Properties predicted by machine learning for possibly hypothetical materials

cubic CaO (100) grown on orthorhombic FeP2 (010) / ML-r2SCAN+rVV10 with HSE06 band edges / valence band offset ΔEv (positive if lower in the substrate): 0.20 eV
CdSe0.875Te0.125/In0.25Ga0.75Sb on a (001) InAs substrate / ML-HSE06+SOC (remark: this method failed a lab check) / conduction band offset ΔEc (positive if lower in the first layer): 0.51 eV
Sc10In3Sb3 (P-62m) / ML-DFT (r2SCAN) / estimated bandgap: 0.00 eV
Zr2Sn9GeO24 (Pc) / ML-DFT (r2SCAN) / optical dielectric constant: 4.23
Ba6ZrO8 (Fm-3m), (331) surface / an ML model of the study of adsorption in HSE06 (starting from r2SCAN's structures) / adsorption energy E_ads of NH3 calculated with the HSE06 hybrid functional: -0.83 eV
KNaTlGaF6 (P4_2/mmc) / ML-DFT (r2SCAN) / shear elastic modulus: 26.2 GPa
Al (001) deposited on Y2Si2O7 (110) / ML-r2SCAN+rVV10 (remark: this method failed a lab check) / work of separation: 0.85 J m⁻²
Pd4PbSb3 (P-6m2) / ML-DFT (r2SCAN) / enthalpy of formation: -0.41 eV per atom